# Machine-learning estimates for real and hypothetical materials

When Ag3Ru5Te6 (I-43m) is calculated with ML-r2SCAN, the formation enthalpy is -0.05 eV/atom.

When Cr₃VAs₄ (Pm) is calculated with ML-rev-vdW-DF2, the formation enthalpy is -0.27 eV/atom.

When La13Mg3Ga2Ge6Rh6 (I4/mmm) is calculated with ML-r2SCAN, the formation enthalpy is -0.81 eV/atom.

When ZnAu₆Mn (P4/mmm) is calculated with ML-r2SCAN, the formation enthalpy is -0.15 eV/atom.